Rough figures, taken from calculations and perturbed at random

Within approximate HSE06, a nearest-neighbor pair of a H_i interstitial and a N atom occupying an O site in monoclinic HfO2 (P21/c) is found to have a +2/0 thermodynamic level (from VBM) of 1.06 eV.